Learned estimates of DFT results for possibly hypothetical materials (not simulated directly).

ML-r2SCAN+rVV10 with HSE06 band edges gives the interface between Sr (111) and BeO (10−10) (wurtzite type) a Schottky barrier to the conduction band of 3.74 eV. ML-r2SCAN+rVV10 with HSE06 band edges predicts that NiAl(110) on YPO4(100) (zircon structure) has a Schottky barrier to the conduction band of 3.42 eV.